Formula, Space group, System, Theory, Diffusion energy barrier [eV]
trigonal CaAu2O6, "P-31m, #162", "Ca vacancy (Vac(Ca)) diffusion, ion charge: 3, path: the easiest", ML-r2SCAN on a learned potential's paths, 2.4
tetragonal La3AuO4, "P4/mmm, #123", "O vacancy (Vac(O)) diffusion, ion charge: -2, path: the easiest", ML-HSE06 on a learned potential's paths, 0.7
hexagonal Hf2GeN, "P6_3/mmc, #194", "N vacancy (Vac(N)) diffusion, path: the easiest", ML-r2SCAN on a learned potential's paths, 2.6
orthorhombic YScOSe2, "Pnma, #62", "Se vacancy (Vac(Se)) diffusion, ion charge: 3, path: the easiest", ML-r2SCAN on a learned potential's paths, 1.0
Bi2Sb3P3, R3m, "P migration by the vacancy mechanism, path: the easiest", ML-r2SCAN+rVV10 on a learned potential's paths, 1.3
tetragonal La8Sb5As, "I-4, #82", "As vacancy (Vac(As)) diffusion, path: the easiest", ML-r2SCAN+rVV10 on a learned potential's paths, 2.2
triclinic In3SnO6, "P-1, #2", "In vacancy (Vac(In)) diffusion, ion charge: 3, path: the easiest", ML-r2SCAN on a learned potential's paths, 1.6
triclinic Hf2TiO5, "P-1, #2", "O vacancy (Vac(O)) diffusion, ion charge: 3, path: the easiest", ML-HSE06 on a learned potential's paths, 1.4
rhombohedral NiTiO3, "R-3, #148", "interstitial Ni (Ni(i)) diffusion, ion charge: 2, path: the easiest", ML-HSE06 on a learned potential's paths, 2.4
CuAu, Pm-3m, "Cu migration by the interstitial mechanism, path: the easiest", ML-r2SCAN on a learned potential's paths, 0.1
hexagonal Ca3Si4, "P6_3/m, #176", "Ca vacancy (Vac(Ca)) diffusion, ion charge: 2, path: the easiest", ML-r2SCAN on a learned potential's paths, 1.0
Cu2ZnSnS4, C2, "Cu migration by the interstitial mechanism, charge: 1, path: the easiest", ML-HSE06 on a learned potential's paths, 0.2
tetragonal Al5Ge3, "I4/mcm, #140", "Al vacancy (Vac(Al)) diffusion, path: the easiest", ML-r2SCAN on a learned potential's paths, 0.4
Gd5Ru2O12, C2/m, "O migration by the vacancy mechanism, charge: -2, path: the easiest", ML-HSE06 on a learned potential's paths, 1.0
tetragonal AgAl3As2Se2, "P-4m2, #115", "Ag vacancy (Vac(Ag)) diffusion, ion charge: 1, path: the easiest", ML-HSE06 on a learned potential's paths, 0.5
tetragonal CsHgSb, "I4/mmm, #139", "Hg vacancy (Vac(Hg)) diffusion, ion charge: 2, path: the easiest", ML-r2SCAN on a learned potential's paths, 0.6
AlCuGe2Se2S3, I-4, "Cu migration by the vacancy mechanism, charge: 1, path: the easiest", ML-r2SCAN on a learned potential's paths, 0.9
tetragonal Ni2AuZn, "P4/mmm, #123", "interstitial Au (Au(i)) diffusion, path: the easiest", ML-r2SCAN on a learned potential's paths, 0.3
tetragonal VZn3, "I4/mmm, #139", "Zn vacancy (Va(Zn)) diffusion, path: the easiest", ML-r2SCAN on a learned potential's paths, 0.6
orthorhombic Rb2S3, "Cmc2_1, #36", "Rb vacancy (Vac(Rb)) diffusion, ion charge: 1, path: the easiest", ML-HSE06 on a learned potential's paths, 0.3
monoclinic CdZn3Be4Se8, "Pm, #6", "interstitial Be (Be(i)) diffusion, ion charge: 2, path: the easiest", ML-r2SCAN on a learned potential's paths, 0.7
cubic CdF2, "Fm-3m, #225", "F vacancy (Vac(F)) diffusion, ion charge: -1, path: the easiest", ML-r2SCAN on a learned potential's paths, 0.4
Cu2(AsO4)F, C2/c, "F migration by the vacancy mechanism, charge: -1, path: the easiest", ML-r2SCAN on a learned potential's paths, 0.3
tetragonal PrOCl, "P4/nmm, #129", "Cl vacancy (Vac(Cl)) diffusion, ion charge: 3, path: the easiest", ML-r2SCAN on a learned potential's paths, 0.7